1. Hf3ZnO (Cmcm): ML-r2SCAN meta-GGA Debye temperature (ΘD) 352 K
2. CuYSb (P4/nmm): ML-r2SCAN meta-GGA Debye temperature (ΘD) 300 K
3. Li20Pr15As8P12 (Immm): ML-r2SCAN meta-GGA Debye temperature (ΘD) 383 K
4. ScTa2Au (P4mm): ML-r2SCAN meta-GGA Debye temperature (ΘD) 249 K
5. HgRe2O8 (P-3m1): ML-r2SCAN meta-GGA Debye temperature (ΘD) 158 K
6. ZrZn7Fe2Rh28Se21 (I-4c2): ML-r2SCAN meta-GGA Debye temperature (ΘD) 322 K
7. Ga2Pd2Si3 (Cmcm): ML-r2SCAN meta-GGA Debye temperature (ΘD) 326 K
8. SrAu2ZnSi (I-4m2): ML-r2SCAN meta-GGA Debye temperature (ΘD) 191 K
9. LaY6Al6 (Immm): ML-r2SCAN meta-GGA Debye temperature (ΘD) 351 K
10. F2Ni4BaAs3 (P-4m2): ML-r2SCAN meta-GGA Debye temperature (ΘD) 278 K
11. CsCdP (P4/nmm): ML-r2SCAN meta-GGA Debye temperature (ΘD) 183 K
12. V6Ni16Si7 G-phase: ML-r2SCAN meta-GGA Debye temperature (ΘD) 576 K
13. Y3Si2In (P-1): ML-r2SCAN meta-GGA Debye temperature (ΘD) 349 K
14. TiNiOs3 (Cmcm): ML-r2SCAN meta-GGA Debye temperature (ΘD) 407 K
15. MgRhIrZn (Cmmm): ML-r2SCAN meta-GGA Debye temperature (ΘD) 356 K
16. GaY6N4 (Cmcm): ML-r2SCAN meta-GGA Debye temperature (ΘD) 478 K
17. Ba2InVO6 (P21/c): ML-r2SCAN meta-GGA Debye temperature (ΘD) 456 K
18. CeIr4Si4 (P42/n): ML-r2SCAN meta-GGA Debye temperature (ΘD) 333 K
19. CsK4CuSb2 (R-3m): ML-r2SCAN+rVV10 Debye temperature (ΘD) 153 K
20. TiMo6 (R-3m): ML-r2SCAN meta-GGA Debye temperature (ΘD) 449 K
21. Li2MnNb6Cl18 (R-3): ML-r2SCAN+U Debye temperature (ΘD) 273 K
22. CuLa2Pt2 (Cmmm): ML-r2SCAN meta-GGA Debye temperature (ΘD) 169 K
23. Zn3Si4Ge4PbO16 (P-1): ML-r2SCAN+rVV10 Debye temperature (ΘD) 329 K
24. AgGa2S4 (P-42m): ML-r2SCAN meta-GGA Debye temperature (ΘD) 238 K